Hg2BaO2Cl2 (I-42d, tetragonal) by ML-DFT (r2SCAN) => m_e* 0.4 mₑ
SbC6Cl3F10 (I-4) by ML-r2SCAN+rVV10 => m_e* 5 mₑ